Estimates, from a fitted model

Columns: ML-estimated formation enthalpy per atom [eV per atom]; ML-estimated bulk modulus [gigapascals]
MgAs<sub>3</sub> -0.31 44
MgCl<sub>3</sub> -1.75 19
Cs<sub>2</sub>PtSnSe<sub>4</sub> -0.87 18
ISe 0.02 10
W<sub>4</sub>Sn 0.15 260
Cs6Ti3HgBr2Cl18 -1.97 15
Sm<sub>2</sub>YO<sub>4</sub> -3.79 140
Sr4NiO6 -2.53 110
Ca<sub>3</sub>P<sub>2</sub> (calcium phosphide) -1.28 48
RbMn<sub>3</sub>AuCl<sub>16</sub> -1.00 13
monoclinic S<sub>4</sub>P<sub>2</sub>O<sub>13</sub> (P2<sub>1</sub>/c, No. 14) -1.56 13
Eu<sub>2</sub>Sn<sub>2</sub>S<sub>7</sub> -1.26 53
O4Pb2Pd -0.97 78
CdSeO4 -1.09 63
Rb<sub>2</sub>TeBr<sub>3.58</sub>Cl<sub>2.42</sub> -1.27 16
La<sub>2</sub>MgB<sub>2</sub>H<sub>14</sub> -0.38 45
Tl<sub>3</sub>Ni 0.06 48
PbC<sub>4</sub>O<sub>4</sub> (lead squarate) -0.75 27
ErCs<sub>3</sub>Cl<sub>6</sub> -2.49 16
CdBr -0.80 21
RuO<sub>3</sub> (ruthenium trioxide) -0.81 90
YLuNbAsO<sub>8</sub> -3.02 150
K<sub>0.4</sub>Co<sub>0.69</sub>Pt<sub>0.31</sub>O<sub>2</sub> -1.25 69
SrGeF<sub>6</sub> (strontium hexafluorogermanate) -3.33 30
LaO<sub>2</sub> -3.27 150
Ca<sub>0.73</sub>Ga<sub>0.27</sub>O -2.98 120
Zr<sub>2</sub>Pt -0.83 140
Ce<sub>2</sub>Ge<sub>2</sub>O<sub>7</sub> -2.93 120
Ti<sub>2</sub>Co<sub>9</sub>Br<sub>9</sub> -0.69 32
Ta4As3 -0.54 140
Ba<sub>3</sub>CoSe<sub>3</sub> -1.78 36
As<sub>12</sub>Si<sub>7</sub> -0.13 45